BaNi$_2$S$_3$ in No. 92 was studied in ML-r2SCAN shifted to the HSE06 gap, where its n(0) equals 2.64.

Within ML-r2SCAN shifted to the HSE06 gap, CuAl$_2$Sn$_2$P$_5$ in No. 5 is found to have a n(0) of 3.16.